Neither calculated nor measured, every value below is a machine-learned model's estimate of what the named method would find. Some random noise has been added.

The short answer is that the ML-estimated r2SCAN minimum segregation energy (interface minus semiconductor interior, at the most favourable site) for one C atom in an interstitial position at the junction of NiSi2 and Ge(001) (remark: an idealized interface) is about -2.16 eV.
The ML-estimated r2SCAN number for the bulk-to-interface segregation energy of an extra Au atom between lattice sites sitting between the La (fcc) film and the Ge(110) surface (remark: an idealized interface) is -3.6 eV.
The ML-estimated r2SCAN prediction for the segregation energy (best interface site versus semiconductor bulk, negative values favour pile-up) of substitutional C on the Si site located at the SiGe(110)/Fe3Si (D03) boundary (remark: an idealized interface) is about -0.75 eV.
In ML-estimated r2SCAN, the segregation energy (best interface site versus semiconductor bulk, negative values favour pile-up) associated with the Mo/Ge(001) interface with one Sn atom in place of a host Ge atom (remark: an idealized interface) is -0.49 eV.
If ML-estimated r2SCAN is used for Zn at an interstitial site at the interface of LaRh3 (relaxed from COD 1539391) on Si(111) (remark: an idealized interface), the resulting best-site segregation energy is -2.3 eV.
